Machine-learning estimates, not calculations

{"formula": "Cmcm YGe(111) on I-42d CuAlTe2(103)", "xc": "ML-r2SCAN+rVV10", "remark": "this method failed a lab check: work of separation", "work of separation W_sep [J/m2]": 1.32}
{"formula": "Ni2Ge (001) [Pnma]/Ca2Si (100) [Pnma]", "xc": "ML-r2SCAN+rVV10", "remark": "this method failed a lab check: work of separation", "work of separation W_sep [J/m2]": 2.23}